## Be2OSe [P-4m2]
ML-DFT-r2SCAN results
phonon cutoff frequency: 847 cm⁻¹

## Cr2MnO8Sr [Cmm2]
ML-r²SCAN+U shifted to the HSE06 gap results
energy at which direct absorption first reaches 10 per micrometre: 2.8 eV